Machine-learning estimates, not calculations

We ran ML-predicted HSE06 on Al at a Zr site next to Cd in place of one Hf atom in HfZrO4 [Pc] (an ordered alloy) (remark: shallow levels aren't counted) and found that its transition level above valence band (0/-1) is 0.94 eV.
We ran estimated HSE06 on a vacancy on the O sublattice as a nearest neighbour of B occupying one Sn site in rutile SnO2 [P42/mnm] (remark: shallow levels aren't counted) and found that its +2/+1 level, VBM-referenced is 0.29 eV.
We ran ML-HSE06 on Ti on In's site next to interstitial In in zinc-blende InP (remark: shallow levels aren't counted) and found that its energy of the +2/+1 transition below the conduction band bottom is 0.68 eV.
We ran surrogate HSE06 on Se on N's site next to interstitial Cu in Si2N2O [Cmc21] (remark: shallow levels aren't counted) and found that its position of the +3/+2 level above the VBM is 0.04 eV.
We ran ML-HSE06 on C at a Ga site paired with Ti at a Ga site in wurtzite GaN (remark: shallow levels aren't counted) and found that its transition level above valence band (+1/0) is 2.99 eV.
We ran ML-r2SCAN on Mg migration by the interstitial mechanism in SiC [F-43m] (3C, charge +2) and found that its rate-limiting migration barrier is 2.42 eV.
When a nitrogen atom occupying an oxygen site paired with a chlorine atom at an interstitial site in fluorite CeO2 is calculated with ML-estimated HSE06, the binding energy of the complex formed via N_O(+5) + Cl_i(+2) → N_O–Cl_i(+7) is -0.13 eV.
When K on Ga's site next to S on As's site in zinc-blende GaAs is calculated with ML-estimated HSE06, the stabilization energy of the pair in K_Ga(0) + S_As(+1) → K_Ga–S_As(+1) is 0.84 eV.
We ran ML-predicted HSE06 on Cl at a site normally held by O immediately neighbouring the Sn-on-Al substitution in α-Al2O3 (remark: shallow levels aren't counted) and found that its +2/0 thermodynamic level (from VBM) is 5.12 eV.
When one K atom in an interstitial position as a nearest neighbour of the N_O substitutional defect in wurtzite ZnO is calculated with surrogate HSE06, the complex binding energy for total charge 0 is 0.68 eV.
When interstitial Ni [+2] in WSe2 (bulk 2H) is calculated with estimated r2SCAN, the hopping barrier for long-range diffusion is 1.17 eV.
When the nearest-neighbour configuration of Ag occupying one Hf site and an interstitial Fe atom in monoclinic HfO2 [P21/c] is calculated with ML-estimated HSE06, the defect-pair binding energy for Ag_Hf(-2) + Fe_i(+2) → Ag_Hf–Fe_i(0) is 2.98 eV.
When substitutional silicon on the zirconium sublattice beside silicon in place of one oxygen atom in m-ZrO2 is calculated with ML-predicted HSE06, the energy lowering upon pairing, Si_O(0) + Si_Zr(0) → Si_O–Si_Zr(0) is 2.32 eV.
When S migration by the interstitial mechanism in C [Fd-3m] (diamond-cubic, charge +1) is calculated with surrogate r2SCAN, the migration barrier is 2.25 eV.
When Ga on Si's site next to interstitial H in β-Si3N4 is calculated with ML-predicted HSE06 (remark: shallow levels aren't counted), the 0/-2 charge-state transition energy above the VBM is 4.04 eV.
We ran ML-HSE06 on C on O's site next to interstitial O in beta-Ga2O3 (remark: shallow levels aren't counted) and found that its transition level for 0/-2 relative to the VBM is 3.79 eV.
We ran ML-predicted HSE06 on sodium in place of one titanium atom next to an Y_Ti substitution in anatase (TiO2) and found that its binding energy (positive if they attract) (Na_Ti(+1) + Y_Ti(-1) → Na_Ti–Y_Ti(0)) is 0.4 eV.
We ran ML-predicted HSE06 on the nearest-neighbour pair of P at a site normally held by Ge and a single Cu interstitial in germanium (remark: shallow levels aren't counted) and found that its transition level for +2/0 relative to the VBM is 0.53 eV.
We ran estimated r2SCAN on Lu_Nb bound to a nearest-neighbour Nb vacancy in Nb [Im-3m] (bcc) and found that its energy barrier for diffusion (excluding formation) is 1.14 eV.
When Sb on Si's site next to interstitial Na in SiGe, ordered as zinc blende (the real alloy is random) is calculated with estimated HSE06, the binding energy evaluated at the conduction band's bottom is 0.1 eV.
We ran ML-predicted HSE06 on B on Si's site next to interstitial O in α-quartz SiO2 and found that its charge-conserving binding energy for B_Si(0) + O_i(+1) → B_Si–O_i(+1) is 2.11 eV.
When Fe on the Al site paired with Li on the Al site in 2H-AlN is calculated with ML-estimated HSE06, the binding energy of the complex formed via Fe_Al(0) + Li_Al(-2) → Fe_Al–Li_Al(-2) is 0.23 eV.
When Mg at a Mo site next to a C atom at an interstitial site in bulk 2H-MoS2 is calculated with ML-predicted HSE06 (remark: shallow levels aren't counted), the ε(0/-1) above the valence band maximum is 0.44 eV.
When vacancy-assisted Ni on In sites (with V_In), q = -4 in In2O3 [Ia-3] (bixbyite) is calculated with ML-HSE06, the migration energy is 1.88 eV.
When La on Ca's site next to Si on F's site in cubic CaF2 is calculated with ML-predicted HSE06, the energy gain upon La_Ca(+1) + Si_F(0) → La_Ca–Si_F(+1) is 0.58 eV.
We ran surrogate HSE06 on the 1NN complex of Ti substituting for Sc with Br on the O sublattice in bixbyite Sc2O3 (remark: shallow levels aren't counted) and found that its ε(+2/+1) above the valence band maximum is 3.59 eV.
We ran ML-predicted HSE06 on substitutional Ga on the N site in the first coordination shell of a single Si atom replacing B in c-BN and found that its pair binding energy for a Fermi level at the conduction band's bottom is 2.04 eV.
We ran surrogate r2SCAN on Ge migration by the vacancy mechanism in BeO [P63mc] (wurtzite, on Be's site, paired with a vacancy of Be, charge 0) and found that its migration energy is 2.32 eV.
We ran surrogate HSE06 on the Re_La-V_La complex in hexagonal La2O3 and found that its energy lowering upon pairing, Re_La(+1) + v_La(-3) → Re_La–v_La(-2) is 0.69 eV.
We ran estimated HSE06 on the P_Si-Cu_i pair in diamond cubic Si [Fd-3m] and found that its equilibrium binding energy at the valence band's top is -0.46 eV.
When molybdenum migration by the interstitial mechanism in GaSb [F-43m] (zinc-blende, charge 0) is calculated with ML-predicted r2SCAN, the hopping barrier for long-range diffusion is 1.02 eV.
When one N atom in place of a host O atom and a single C atom replacing O on neighbouring sites in rock-salt MgO is calculated with ML-HSE06, the binding energy (positive if they attract) (Fermi level at the conduction band's bottom) is -0.55 eV.